Surrogate-model predictions for possibly hypothetical materials

We ran ML-HSE06 hybrid DFT on F₇LiO₃V₃ in #1 and found that its high-frequency dielectric constant is 3.06.

When F₃InMn in #2 is calculated with ML-r2SCAN+U+rVV10 and HSE06, the high-frequency dielectric constant is 3.89.

When NORaY in #123 is calculated with ML-r2SCAN meta-GGA, the high-frequency dielectric constant is 6.24.

When CaSc2O4 in Fd-3m is calculated with ML-HSE06 hybrid DFT, the high-frequency dielectric constant is 3.52.

When La3MnGaS7 in P63 is calculated with ML-r2SCAN and HSE06, the high-frequency dielectric constant is 6.22.

When AlLiMg₆O₈ in #225 is calculated with ML-r2SCAN meta-GGA, the high-frequency dielectric constant ε_∞ (r2SCAN) is 2.95.

We ran ML-HSEsol on Al6Cd3Ge4Te2Se14 in C2/c and found that its high-frequency dielectric constant is 6.96.

We ran ML-r2SCAN meta-GGA on Ca₂O₄Ti in #227 and found that its high-frequency dielectric constant ε_∞ (r2SCAN) is 3.60.

When ordered Hg₀.₅Zn₀.₅Se in #42 is calculated with ML-HSE06 hybrid DFT, the high-frequency dielectric constant is 7.75.

We ran ML-HSE06 hybrid DFT on Al₄I₄MgO₂₄Zn₃ in #102 and found that its high-frequency dielectric constant is 3.73.

We ran ML-r2SCAN meta-GGA on BaNb2O4 in Pbcm and found that its high-frequency dielectric constant is 8.6.

When BaPtTe₃Zn in #31 is calculated with ML-r2SCAN meta-GGA, the high-frequency dielectric constant is 9.2.

When AsBePSi in #9 is calculated with ML-r2SCAN meta-GGA, the high-frequency dielectric constant is 9.2.

We ran ML-r2SCAN and HSE06 on Sc5Ti2AgO12 in C2/c and found that its high-frequency dielectric constant is 4.32.

When BrHgI in #5 is calculated with ML-HSE06 hybrid DFT, the high-frequency dielectric constant is 4.63.

When Ag2HgSiS4 in Pmn21 is calculated with ML-HSE06 hybrid DFT, the high-frequency dielectric constant is 6.04.